Approximate values: calculated results with some random noise added.

The approximate r²SCAN (VASP, relaxed, k points: 4) data give the ΔSBH for electrons for Se_Ge at the a-Ti₀.₅₀(Si,Ge)0.50/Si₀.₅Ge₀.₅ contact (plane 5, site 3, 1 Ge + 3 Si neighbours, sample 4) as about -0.29 eV.
According to approximate r²SCAN (VASP, relaxed), the ΔSBH for electrons for indium replacing silicon at site 4 (surrounded by 1 Ti and 4 Si) in atomic plane 2 of sample 4 of an amorphous Ti₀.₅₀Si₀.₅₀ contact on silicon equals 0.02 eV.
[approximate HSE06 with spin–orbit coupling] The ΔSBH for electrons for As_Si at the a-Ti₀.₅₀(Si,Ge)0.50/Si₀.₅Ge₀.₅ contact (sample 1, plane 3, site 1, neighbours: 2 Ge, 2 Si) is -0.5 eV.
For the ΔSBH for electrons of B_Ge at the a-Ti₀.₅₀(Si,Ge)0.50/Si₀.₅Ge₀.₅ contact (plane 4, site 3, 1 Ge + 3 Si neighbours, sample 2), approximate r²SCAN (Ansatz, unrelaxed) yields about 0.62 eV.
The ΔSBH for electrons for arsenic replacing silicon at site 1, surrounded by 1 Ti, 1 Ge and 3 Si, in an amorphous Ti₀.₅₀(Si,Ge)0.50 film contacting Si₀.₅Ge₀.₅ (sample 12), according to approximate r²SCAN (VASP, relaxed), is -0.20 eV.
The predicted ΔSBH for electrons for Ga_Si at the a-Ti₀.₅₀(Si,Ge)0.50/Si₀.₅Ge₀.₅ contact (sample 2, plane 3, site 1, neighbours: 2 Ge, 2 Si), using approximate HSE06 with spin–orbit coupling, is 0.34 eV.
Method: approximate HSE06 with spin–orbit coupling; property: ΔSBH for electrons; structure: an amorphous Ti₀.₃₃(Si,Ge)0.67 contact on Si₀.₅Ge₀.₅ (sample 4) with the Ge atom at site 4 of layer 3 (coordinated to 1 Ti, 1 Ge and 3 Si) replaced by In; value: 0.51 eV.
In this work, the ΔSBH for electrons for Al for Ge in plane 2 (site 4, with 1 Ti, 3 Ge and 1 Si as neighbours) at a contact of amorphous Ti0.33(Si,Ge)0.67 on Si0.5Ge0.5, sample 4 at the approximate HSE06 with spin–orbit coupling level is about 0.39 eV.
With exchange and correlation described by approximate r²SCAN (VASP, unrelaxed, cells: 2, k points: 2), the ΔSBH for electrons for substitutional P on Si site 3 (4 Ti and 2 Si neighbors) in layer 1 of the a-Ti₀.₅₀(Si,Ge)0.50/Si₀.₅Ge₀.₅ interface (sample 6) is -0.24 eV.
